ML-r²SCAN predicts that Ir4Sr7O19 in P-1, No. 2 (remark: without LO-TO splitting) has an ω_max(Γ) of 785 cm-1.
ML-r2SCAN+U predicts that MnAgTeO6 in P4_2nm, No. 102 (remark: without LO-TO splitting) has an ω_max(Γ) of 701 cm-1.